Surrogate-model predictions

Task: estimate the surrogate HSE06 result for an oxygen interstitial beside lutetium in place of one hafnium atom in HfO2 (Pca21).
Answer: binding energy (positive if they attract) (Lu_Hf(-1) + O_i(+2) → Lu_Hf–O_i(+1)) 0.72 eV

Task: estimate the estimated HSE06 result for C occupying one Si site immediately neighbouring one Cr atom in an interstitial position in 4H-SiC.
Answer: binding energy evaluated at the valence band's top 1.63 eV

Q: What does ML-HSE06 give for the Nb_Al-Sc_Al pair in α-Al2O3 (R-3c) (remark: shallow levels aren't counted)?
A: The transition level above valence band (-2/-3) is 8.09 eV.